Estimates from a network trained on simulations for known or invented materials (not simulated directly).

ML-r²SCAN run on CaMg(TeO₃)₂ (Pnma), at 300 K finished: isotopically pure lattice thermal conductivity = 1.8 W/m·K
ML-r2SCAN+rVV10 run on Cs₃PdBr₅ (P4/mbm), at 300 K finished: isotopically pure lattice thermal conductivity = 0.30 W/m·K
ML-r²SCAN run on MgBe₂V₂O₈ (P3̄) finished: average LTC at 300 K excluding isotope scattering, from r2SCAN Boltzmann transport calculations = 12 W/m·K
ML-r²SCAN run on CuAlOS (Cc) finished: average LTC at 300 K excluding isotope scattering, from r2SCAN Boltzmann transport calculations = 3 W/m·K
ML-r2SCAN+U run on Mn₂(SO₄)(OH)₂ (C2/c), at 300 K finished: isotopically pure lattice thermal conductivity = 2.2 W/m·K
ML-r2SCAN+rVV10 run on Mn₂VS₃ (Fmm2), at 300 K finished: isotopically pure lattice thermal conductivity = 6 W/m·K
ML-r2SCAN+U run on AsO2 (P4/ncc), at 300 K finished: isotopically pure lattice thermal conductivity = 3 W/m·K
ML-r²SCAN run on MgCrO₄ (I4₁/a), at 300 K finished: isotopically pure lattice thermal conductivity = 2.3 W/m·K
ML-r2SCAN+rVV10 run on Rb₂ZnTiS₄ (Fddd), temperature: 300 finished: average LTC at 300 K excluding isotope scattering, from r2SCAN Boltzmann transport calculations = 0.8 W/m·K
ML-r2SCAN+U run on Bi₂CuCoO₆ (C2/c), at 300 K finished: isotopically pure lattice thermal conductivity = 2.9 W/m·K
ML-r2SCAN+rVV10 run on ordered As₂Te₁.₅S₁.₅ (Cm) finished: average LTC at 300 K excluding isotope scattering, from r2SCAN Boltzmann transport calculations = 1.2 W/m·K
ML-r2SCAN+rVV10 run on AsTlS₄ (C2/m), at 300 K finished: isotopically pure lattice thermal conductivity = 0.9 W/m·K
ML-r2SCAN+rVV10 run on CsK₄Na₄Al₂As₅ (Cm) finished: average LTC at 300 K excluding isotope scattering, from r2SCAN Boltzmann transport calculations = 0.7 W/m·K
ML-r2SCAN+rVV10 run on YAgF₄ (Pnma), at 300 K finished: isotopically pure lattice thermal conductivity = 1.8 W/m·K
ML-r2SCAN+rVV10 run on SrSeS₃ (Pna2₁), at 300 K finished: isotopically pure lattice thermal conductivity = 0.7 W/m·K
ML-r2SCAN+rVV10 run on RhSbS₃ (R3̄), at 300 K finished: isotopically pure lattice thermal conductivity = 8 W/m·K
ML-r²SCAN run on MgHgSn₂As₄ (I4̄), at 300 K finished: isotopically pure lattice thermal conductivity = 2.5 W/m·K
ML-r2SCAN+rVV10 run on Li₂WS₄ (Pnma), temperature: 300 finished: average LTC at 300 K excluding isotope scattering, from r2SCAN Boltzmann transport calculations = 1.4 W/m·K
ML-r²SCAN run on CdSc₉ZrO₁₅(BO₃) (P1̄) finished: average LTC at 300 K excluding isotope scattering, from r2SCAN Boltzmann transport calculations = 4 W/m·K
ML-r²SCAN run on K₆ZnSi₂O₈ (P2₁/c), at 300 K finished: isotopically pure lattice thermal conductivity = 1.0 W/m·K
ML-r²SCAN run on Mg2SeS (P3m1), at 300 K finished: isotopically pure lattice thermal conductivity = 20 W/m·K
ML-r²SCAN run on La₃MnErTe₇ (P6₃), at 300 K finished: isotopically pure lattice thermal conductivity = 0.8 W/m·K
ML-r²SCAN run on Na₂CuP₂O₇ (P3₂), at 300 K finished: isotopically pure lattice thermal conductivity = 1.2 W/m·K
ML-r²SCAN run on Na2ZnCoO4 (P4mm), at 300 K finished: isotopically pure lattice thermal conductivity = 5 W/m·K